A fitted model's guesses for known or invented materials (not first-principles results)

With ML-r²SCAN+rVV10, we obtain for CuZn(110) on top of Mo-ended MoC(0001) (remark: this method failed a lab check) an interface separation energy of 3.8 J m-2.

Calculations on the gallium boride Ga7B3 (Im-3, no. 204) with ML-r²SCAN yield a plasma energy of 4.8 eV.

Calculations on the K0.5Na0.5Ta0.5Nb0.5O3/KNbO3 interface, (001) orientation, at the in-plane lattice constant of KNbO3 with an ML model of a dielectric-dependent hybrid with spin–orbit coupling (remark: this method failed a lab check) yield a valence band offset Ev(K0.5Na0.5Ta0.5Nb0.5O3) − Ev(KNbO3) of -0.1 eV.

With ML-r²SCAN, we obtain for the intermetallic BaMg3Zn12Au8 (20-1) surface (C2/m, no. 12) a surface energy γ of 0.9 J m-2.

With ML-r²SCAN, we obtain for Ge4Ni3Sn (P3121) a modulus of elasticity in shear of 56 GPa.

Calculations on the (0001) surface of Ta3Fe6BeSi2 (P63/m) with ML-r²SCAN yield a surface energy γ of 2.7 J m-2.

Calculations on AgNbO3 (C2/m) with ML-r²SCAN yield a high-frequency dielectric constant ε∞ of 5.1.

Calculations on the lithium magnesium nickel selenide Li6Mg5NiSe9 (Imm2, no. 44) with ML-GW (G0W0 from r²SCAN) yield a predicted Eg of 2.1 eV.

Calculations on melt-quenched amorphous Ga0.84Sn0.16O1.58 with ML-r²SCAN+rVV10 (remark: a learned potential made the glass) yield a density of 5.6 g/cc.

Calculations on BH6C2O (Cc, no. 9) with ML-r²SCAN yield a high-frequency dielectric constant ε∞ of 2.3.

Calculations on the hafnium zirconium niobium nitride HfZr2NbN (P4/mmm, no. 123) with ML-r²SCAN yield a modulus of elasticity in shear of 89 GPa.

With ML-GGA-PBEsol, we obtain for Y10Ge3Si3 (Fmm2) a modulus of elasticity in shear of 49 GPa.